# Neural-network predictions for known or invented materials (not calculations)

With ML-r2SCAN, with HSE06's ε∞, we obtain for Be<sub>2</sub>LaIrO<sub>6</sub> in Cm, #8 a static k value of 19.1.